Estimates, from a fitted model

Columns: ML-estimated Young's modulus [GPa]; ML-estimated point of fusion [K]; ML-estimated heat conductivity [W/(cm K)]; ML-estimated bulk modulus [GPa]
Pd0.8Ni0.2 is 159 1573 0.78 190
MnRh0.5Te0.5Ni is 115 1321 0.094 110
Ta0.3Mo0.7 is 292 2783 1.12 250
Ti2SiSn is 164 1681 0.162 120
Pr10Si7 is 85 1662 0.0157 62
NaVCoO4 is 98 1323 0.0265 79
cubic LaTe12 (Fm-3m) is 40.5 810 0.0497 28
CSbTi is 180 1684 0.267 100
Co3N is 207 1312 0.067 210
GdIr1.96Pd0.04 is 217 2285 0.100 190
NbRuW2O8 is 238 1606 0.0382 230
Sc3Al0.2Ga0.8N is 228 2091 0.227 120
Ti3TlC2 is 259 2266 0.323 170
trigonal BaH2S2 (P-3m1) is 25.3 830 0.0263 20
Nb1.4Co1.6 is 249 1646 0.097 230
Nd8Ir3 is 46.5 1236 0.0183 54